ML estimates for possibly hypothetical materials

Crystal & Space group & Case & Functional & Remark & Result \\
\hline
AcTm3S6 & P21/m, No. 11 & H in an interstitial position (H_i) & an ML model of the study of a defect (r²SCAN, against HSE06's band edges) & further charges may be stable & formation energy of the defect with the Fermi level at mid-gap, under growth conditions that favour it 1.06 eV \\
rock-salt magnesium oxide & - & Sb on the O site (SbO) & an ML model of the study of a defect (r²SCAN, against HSE06's band edges) & further charges may be stable & formation energy of the defect with the Fermi level at mid-gap, under growth conditions that favour it 7.57 eV \\
In$_{2}$AlSb$_{3}$ & I$\bar{4}$m2 & Mg on the Al site (MgAl), in the growth limit that most favours this defect & ML-r²SCAN+rVV10 with HSE06 band edges & further charges may be stable & defect formation energy with E$_{F}$ halfway between the VBM and CBM 0.12 eV \\
Si2AsPCl2 & P21 & S on Cl's site & an ML model of the study of a defect (r²SCAN+rVV10, against HSE06's band edges, with one trapped carrier's self-interaction removed) & further charges may be stable & formation energy of the defect with the Fermi level at mid-gap, under growth conditions that favour it 1.11 eV \\